# Neural-network predictions for possibly hypothetical materials

When Ba₂Bi₂O₇ (Imma) is calculated with ML-DFT (r2SCAN), the valence-band hole effective mass is 2.71 m₀.
We ran ML-r2SCAN+rVV10 on Br₈CaK₃Tl₃ (R3̄m) and found that its valence-band hole effective mass is 1.74 m₀.
We ran ML-r2SCAN+rVV10 on B₂K₂S₇ (C2/c) and found that its valence-band hole effective mass is 3.01 m₀.
We ran ML-DFT (r2SCAN) on BiGaPd₂Ti₂ (I4̄2d) and found that its valence-band hole effective mass is 1.56 m₀.
When HgGa2Se4 (I-4) is calculated with ML-DFT (r2SCAN), the valence-band hole effective mass is 0.78 m₀.
We ran ML-r2SCAN+U on AlCoGaO₄ (P4₁22) and found that its valence-band hole effective mass is 7.8 m₀.
When K9CuAg2H18 (Fm-3m) is calculated with ML-DFT (r2SCAN), the valence-band hole effective mass is 2.15 m₀.
We ran ML-r2SCAN+rVV10 on GaO₃Rh (Cmc2₁) and found that its valence-band hole effective mass is 3.16 m₀.
When AgBr₉K₂Sn₂Tl₂ (P1̄) is calculated with ML-r2SCAN+rVV10, the valence-band hole effective mass is 0.89 m₀.
We ran ML-r2SCAN+rVV10 on AlAsSe₄ (C2/c) and found that its valence-band hole effective mass is 1.46 m₀.
We ran ML-DFT (r2SCAN) on O₆Pa₂Sr (P3̄1m) and found that its valence-band hole effective mass is 2.76 m₀.
We ran ML-r2SCAN+rVV10 on Al₂CaSe₄ (P4/nbm) and found that its valence-band hole effective mass is 0.85 m₀.
We ran ML-r2SCAN+U on BiO₂₁Sb₇V₃Zn₂ (Pmma) and found that its valence-band hole effective mass is 13.4 m₀.
We ran ML-DFT (r2SCAN) on AlInS₅Sr₂ (Cmc2₁) and found that its valence-band hole effective mass is 1.95 m₀.
We ran ML-DFT (r2SCAN) on SrCe2MgN4 (Cmcm) and found that its valence-band hole effective mass is 2.01 m₀.
When Na2AsS2 (P212121) is calculated with ML-r2SCAN+rVV10, the valence-band hole effective mass is 2.84 m₀.
We ran ML-HSE06 with spin-orbit coupling where it matters, averaged at 300 K, over all directions on calcium stannate (Pm3̄m) (carriers: holes) and found that its average effective mass of holes with the HSE06 hybrid functional is 1.57 m₀.
When F₄MnSn (Cmc2₁) is calculated with ML-r2SCAN+U, the valence-band hole effective mass is 7.4 m₀.
When O₆Sr₄V (R3̄c) is calculated with ML-DFT (r2SCAN), the valence-band hole effective mass is 10.7 m₀.
We ran ML-DFT (r2SCAN) on Ca₄La₃O₁₀Tb (Cm) and found that its valence-band hole effective mass is 2.44 m₀.
We ran ML-r2SCAN, averaged at 300 K, over all directions on AlNOZn (R3m) and found that its average hole effective mass is 1.29 m₀.
We ran ML-DFT (r2SCAN) on LaBiAl2O6 (Imm2) and found that its valence-band hole effective mass is 1.70 m₀.
When SrMg2BiAs (P3m1) is calculated with ML-r2SCAN+rVV10, the valence-band hole effective mass is 0.43 m₀.
We ran ML-DFT (r2SCAN) on Dy2Zn(SO4)2(TeO3)2 (R-3m) and found that its valence-band hole effective mass is 5.1 m₀.
When LiMoNa₂Se₆Tl₃ (Cc) is calculated with ML-DFT (r2SCAN), the valence-band hole effective mass is 1.42 m₀.
We ran ML-r2SCAN+rVV10 on B₁₄ClH₁₁O₂ (P1̄) and found that its valence-band hole effective mass is 12.4 m₀.
We ran ML-r2SCAN+rVV10 on CCl₇Tc (P1̄) and found that its valence-band hole effective mass is 14.9 m₀.
We ran ML-DFT (r2SCAN) on F₇Li₄Rh (F4̄3m) and found that its valence-band hole effective mass is 22.1 m₀.
When PrFe3(BO3)4 (R32) is calculated with ML-r2SCAN+U, the valence-band hole effective mass is 3.10 m₀.
When Al₂O₁₂Si₄ (P1̄) is calculated with ML-r2SCAN+rVV10, the valence-band hole effective mass is 7.5 m₀.
We ran ML-r2SCAN+rVV10 on TlCaScCl6 (I212121) and found that its valence-band hole effective mass is 1.84 m₀.
When AgFeSe₃Sr (P2₁) is calculated with ML-r2SCAN+rVV10, the valence-band hole effective mass is 1.28 m₀.